Estimated by a model fitted to DFT

- β-Ga2O3 (C2/m), nearest-neighbour configuration of a single Cl atom replacing O and a single Sc atom replacing Ga: surrogate HSE06 binding energy (positive if they attract) (Cl_O(+1) + Sc_Ga(0) → Cl_O–Sc_Ga(+1)) -0.13 eV
- cubic BAs (F-43m), one La atom in place of a host B atom paired with C occupying one B site at nearest-neighbour distance: ML-predicted HSE06 pair binding energy at total charge 0 0.44 eV
- c-BN, germanium replacing a boron atom paired with a fluorine interstitial: ML-predicted HSE06 (remark: shallow levels aren't counted) position of the +1/0 level above the VBM 0.42 eV
- SiC (P63mc), cobalt hopping via vacancies, 4H, on Si's site, paired with a vacancy of Si, charge +2: ML-r2SCAN rate-limiting migration barrier 4.86 eV
- cubic diamond (C), nearest-neighbor pair of a Li atom at an interstitial site and S in place of one C atom: ML-HSE06 (remark: shallow levels aren't counted) location of ε(0/-1) above the valence band edge 4.69 eV
- monoclinic HfO2 (P21/c), substitutional K on the Hf site immediately neighbouring Se occupying one O site: ML-estimated HSE06 binding energy for E_F pinned at the conduction band's bottom 0.66 eV
- rutile GeO2, Cu on Ge's site next to Mg on Ge's site: surrogate HSE06 (remark: shallow levels aren't counted) -3/-4 level relative to the VBM 2.49 eV
- α-Al2O3, Fe interstitial in the +1 charge state: surrogate r2SCAN hopping barrier for long-range diffusion 2.63 eV
- cuprite Cu2O, La on Cu's site next to interstitial Co: ML-HSE06 (remark: shallow levels aren't counted) ε(0/-1) − E_V 2.01 eV
- diamond cubic Si (Fd-3m), Al on Si's site next to interstitial vanadium (V, which isn't a vacancy): ML-estimated HSE (remark: shallow levels aren't counted) ε(+/0) − E_v 0.88 eV
- α-quartz SiO2, Sr occupying one Si site and As at a site normally held by O on neighbouring sites: estimated HSE06 neutral-state association energy 5.17 eV
- 2H-WSe2 (P63/mmc), cadmium in place of one tungsten atom paired with a Li_i interstitial: ML-estimated HSE06 E_B (neutral) 1.67 eV